Output of a DFT surrogate for known or invented materials (not simulated directly).

Tb6Ni2Ge (Immm) by ML-r²SCAN → R at λ = 550 nm 52.2 %